| Formula | Symmetry | Method | Mean linear thermal expansion at 300 K [ppm/K] |
|---|---|---|---|
| Cs4Sr4O9 (cesium strontium oxide) | R-3m, no. 166 | ML-r²SCAN | 20.1 |